formula  symmetry  system  functional  remark  result
MnSi on GaAs(110)  -  -  ML-r2SCAN  -  interface energy 2.20 J/m²
F₈IK₃  I4/mmm  -  ML-r2SCAN  without LO-TO splitting  top optical phonon 487 cm⁻¹
Al₅Ba₅Ge(30-31) slab  P-6m2  -  ML-r2SCAN  -  surface energy 0.59 J/m²
Zn0.5625Cd0.4375Se/In0.5Al0.3125Ga0.1875As on InP(001)  -  -  ML-HSE06 + SOC  this method failed a lab check  electron barrier from the first layer into the second 0.05 eV
InAsP (P fraction 0.375)/InGaAs (In fraction 0.4375) heterojunction, (001) orientation, at the in-plane lattice constant of AlAs₀.₈₇₅Sb₀.₁₂₅  -  -  ML-HSE06 + SOC  this method failed a lab check  electron barrier from the first layer into the second 0.06 eV
Cl₅LiTl₄  I-4  -  ML-r2SCAN+rVV10  -  hole mass 1.31 m_e
FrIrTlTe2  Cmcm  -  ML-r2SCAN  -  estimated band gap 0.00 eV
Ba₈In₂Rh(100) slab  C2/m  -  ML-r2SCAN+rVV10  -  surface energy 0.43 J/m²
non-crystalline zirconium phosphorus oxynitride (Zr₀.₉₂P₀.₀₈O₁.₃₁₂N₀.₄₈₅)  -  -  ML-r2SCAN  a learned potential made the glass  static dielectric constant 25.4
Pb₇S₁₉Sb₈  C2/c  -  ML-r2SCAN+rVV10  -  energy of formation -0.48 eV per atom
ClIrSb2  Cmcm  (131) surface  ML-PBEsol  -  work function 4.68 eV
AuTeSe4  C2/m  -  ML-r2SCAN+rVV10  -  bulk modulus 36.4 GPa